The ML-estimated compression modulus of cubic In1 Sr1 (Pm3̄m, No. 221) equals 34.0 GPa.